Estimated by a model fitted to DFT

ML-estimated HSE06 gives an interstitial H atom and a single F atom replacing N side by side in h-BN a neutral complex dissociation energy of 3.69 eV. ML-predicted HSE06 predicts that Sb on Si's site next to Sn on Si's site in 4H-SiC has a complex binding energy for total charge +1 of -0.13 eV. estimated HSE06 predicts that the F interstitial immediately neighbouring one B atom in place of a host Ge atom in rutile GeO2 has a binding energy with the Fermi level at the valence band's top of 1.45 eV. estimated HSE06 gives Sb on Mg's site next to Zn on Mg's site in rock-salt MgO a complex binding energy for total charge -2 of 0.29 eV. estimated HSE06 gives a single Fe interstitial as a nearest neighbour of the Mg_Hf substitutional defect in polar orthorhombic HfO2 in Pca21 a binding energy (positive if they attract) (Mg_Hf(-2) + Fe_i(0) → Mg_Hf–Fe_i(-2)) of 0.42 eV. surrogate HSE06 predicts that P replacing a Zn atom next to a Be_i interstitial in wurtzite ZnO in P63mc has a binding energy of the pair in charge state +5 of -2.16 eV. ML-estimated HSE06 gives arsenic at a nitrogen site next to manganese replacing an aluminum atom in w-AlN a fixed-charge binding energy (q = 0) of 1.03 eV. ML-predicted HSE06 predicts that the nearest-neighbour pair of one Cr atom in an interstitial position and Ba on the W sublattice in bulk 2H-WS2 has an energy lowering upon pairing, Ba_W(-1) + Cr_i(+2) → Ba_W–Cr_i(+1) of 1.52 eV. surrogate HSE06 gives the nearest-neighbour pair of Se on the Si sublattice and one Mg atom in place of a host Si atom in silicon an energy released by the reaction Mg_Si(-1) + Se_Si(+1) → Mg_Si–Se_Si(0) of 2.58 eV. ML-HSE06 predicts that the 1NN complex of the Cr interstitial with Ge substituting for Be in wurtzite BeO has a binding energy (positive if they attract) (Ge_Be(+2) + Cr_i(+2) → Ge_Be–Cr_i(+4)) of -2.67 eV. ML-estimated HSE06 predicts that substitutional chlorine on the oxygen site neighboring vanadium in an interstitial position in monoclinic ZrO₂ in P2₁/c, no. 14 has a pairing energy ((Cl(O)-vanadiumᵢ) (q = -1) from Cl(O) (q = 0) + vanadiumᵢ (q = -1), positive means attraction) of 0.68 eV. surrogate HSE06 predicts that In on Sn's site next to La on Sn's site in rutile SnO2 in P42/mnm has a binding energy (attraction positive) for In_Sn(0) + La_Sn(0) → In_Sn–La_Sn(0) of 0.77 eV. estimated HSE06 gives the Li_La-Si_Al pair in rhombohedral perovskite LaAlO3 a pair binding energy (Li_La(0) + Si_Al(+1) → Li_La–Si_Al(+1)) of 0.22 eV. ML-HSE06 predicts that a N interstitial beside Cd replacing a Ga atom in wurtzite GaN has a binding energy (positive if they attract) (Cd_Ga(0) + N_i(+2) → Cd_Ga–N_i(+2)) of 1.79 eV. ML-HSE06 gives a complex of Sr replacing a Zr atom and a F_i interstitial in Hf0.5Zr0.5O2 in hafnia's polar orthorhombic form, with Hf and Zr in alternate (001) planes a reaction energy gain for Sr_Zr(0) + F_i(-1) → Sr_Zr–F_i(-1) of 1.74 eV. ML-HSE06 predicts that the C_i defect and a vacant O site side by side in θ-Al2O3 has a binding energy (positive if they attract) (v_O(0) + C_i(0) → v_O–C_i(0)) of 2.31 eV.